The numbers that follow are not calculations or measurements: all are machine-learned estimates of what the specified method would give. Some random noise has been added.

Going by ML-estimated r2SCAN+rVV10, the interfacial work of separation (both surfaces relaxed, impurity retained by the one that binds it more strongly) for Ir(001) bonded to zabuyelite-structured Li<sub>2</sub>CO<sub>3</sub>(001) with an amount of C equivalent to 1/2 ML in between (remark: this method failed a lab check: a work of adhesion's change between two substrates) should be 0.57 J/m2.
Entry for the Fe(110)/rutile-structured ZnF<sub>2</sub>(110) junction incorporating 12.1 atoms of H per square nanometre (remark: not checked against measurements): ML-estimated r2SCAN meta-GGA relaxed separation work (lower of the values for leaving the impurity on the film or on the substrate) = 0.0 J/m2.
If ML-estimated r2SCAN+rVV10 is used for TiSi<sub>2</sub>(010) (C49 type) coated with Sn(100), with B impurities at 5.3e14 cm⁻² at the boundary (remark: this method has passed no lab check, and failed one on pairs that react), the resulting work of adhesion (energy per area to part the interface into relaxed surfaces, leaving the impurity where the energy is lower) is 1.40 J/m2.
The ML-estimated r2SCAN+rVV10 work of separation after relaxation for a film of Au(001) on In<sub>2</sub>O<sub>3</sub>(110) (bixbyite type) with S impurities at 1.1e15 cm⁻² at the interface (remark: this method failed a lab check: a work of adhesion's change between two substrates) is 0.73 J/m2.
When TiN(001) bonded to TiSi<sub>2</sub>(001) (C49 type) with 11.6 atoms of O per square nanometre in between (remark: not checked against measurements) is treated with ML-estimated r2SCAN meta-GGA, the work of separation (relaxed, with the impurity staying on whichever surface gives the lower energy) is 0.87 J/m2.
Estimated work of separation (relaxed separated slabs minus the joined interface, per unit area, with the impurity on its preferred side) for an interface holding Ti impurities at 9.5e14 cm⁻² between NiAl(110) and C40-structured VSi<sub>2</sub>(11-21) (remark: this method has passed no lab check, and failed one on pairs that react) (ML-estimated r2SCAN+rVV10): 3.4 J/m2.
What does ML-estimated r2SCAN+rVV10 give for the interfacial work of separation (both surfaces relaxed, impurity retained by the one that binds it more strongly) of Rh(001) on HfO<sub>2</sub>(-111) (baddeleyite type) with an amount of B equivalent to 1/4 ML trapped beneath the film (remark: this method failed a lab check: a work of adhesion's change between two substrates)? about 1.3 J/m2.
Applied to Rh(001) on orthorhombic perovskite-structured LaScO<sub>3</sub>(100) with a sheet density of 6.6e14 B atoms per cm² between them (remark: this method failed a lab check: a work of adhesion's change between two substrates), ML-estimated r2SCAN+rVV10 gives the work of separation (relaxed, with the impurity staying on whichever surface gives the lower energy) as 1.8 J/m2.
Entry for Ag(001) bonded to rock salt-structured TiN(001) with a sheet density of 2.5e14 O atoms per cm² in between (remark: this method has passed no lab check, and failed one on pairs that react): ML-estimated r2SCAN+rVV10 relaxed film-substrate work of separation = about 1.0 J/m2.
Question: For Pd(001) bonded to ZrO<sub>2</sub>(110) (polar orthorhombic hafnia type) with Zr impurities at 2.7e14 cm⁻² in between (remark: this method failed a lab check: a work of adhesion's change between two substrates), what is the relaxed work of adhesion in ML-estimated r2SCAN+rVV10? Answer: 2.2 J/m2.
Density functional theory with ML-estimated r2SCAN+rVV10 puts the relaxed work of separation (cost per unit area of detaching the film, with the impurity on the more favourable face) for Ga(010) bonded to bixbyite-structured Y<sub>2</sub>O<sub>3</sub>(110) with 11.4 atoms/nm² of H in between (remark: this method failed a lab check: a work of adhesion's change between two substrates) at 0.9 J/m2.
The table lists the ML-estimated r2SCAN+rVV10 relaxed separation energy per unit area for Cr(110) deposited over 9.6 atoms/nm² of N on rock salt-structured VC(110) (remark: this method has passed no lab check, and failed one on pairs that react) as about 3.1 J/m2.
Entry for the interface between Re(0001) and tungsten carbide-structured MoC(10-10) containing N at a coverage of 0.83 ML (remark: this method has passed no lab check, and failed one on pairs that react): ML-estimated r2SCAN+rVV10 relaxed work of separation (cost per unit area of detaching the film, with the impurity on the more favourable face) = about 2.4 J/m2.
Here the relaxed work of separation for the Sb(0001)/ilmenite-structured MgTiO<sub>3</sub>(10-14) interface after the addition of 7.3 atoms/nm² of Cl (remark: not checked against measurements) is given by ML-estimated r2SCAN meta-GGA as 0.21 J/m2.
